Estimates, from a fitted model

# ML-estimated energy of formation [eV/at.]; ML-estimated average volume per atom [Å³ per atom]; ML-estimated bulk modulus [GPa]
Cu₂NiH: 0.02 9.06 146
CrAl: -0.16 13.47 124
Na₇AsSe₆: -1.01 25.5 22.3
Cs₂In₄S: -0.52 36.3 18.3
Rh₂WO₆: -1.49 10.73 239
Ni15Al4: -0.37 11.29 178
TmBiO3: -2.56 14.81 90
Hf₀.₉₆Zr₀.₀₄C: -1.09 12.79 242
Ni₂Cu: -0.01 11.16 169
RbGaH₄: -0.23 17.15 10.1
LiMgH3: -0.32 9.34 41.0
CaFe₂Se₂Br₄: -1.08 26.9 19.1
Ca3Bi2: -0.96 32.7 38.3
Cu₀.₆₁Si₁.₃₉: -0.01 15.81 112
Si₄Pt₃: -0.53 15.59 184
CoH₂MoO₅: -1.52 11.08 52
K₃Ga [P6₃/mmc]: -0.03 51.2 6.8
TlAsH6: 0.20 13.90 12.7
Mn₀.₃Ca₀.₇O: -2.93 13.03 121
Nb0.9Pr0.1P0.83: -1.01 16.50 176
GaAsF6: -2.37 13.74 17.1
Fe₈Au₃: 0.08 13.70 136
Cs₂KH₇O₅: -1.35 13.27 18.8
CuHg [P4/mmm]: 0.00 16.13 92
Ru0.85Ni0.15S1.9: -0.62 15.02 167
Mn₀.₇₈Fe₀.₂₂O: -1.89 10.99 143
FNi: -1.41 10.88 104
Cr₃Al: -0.15 12.56 145
K6Sr2Ti3I22: -1.33 41.6 11.6
La₅Te₃: -1.30 32.7 52
HoP₃: -0.89 19.20 80
Ni3O4: -1.12 9.61 168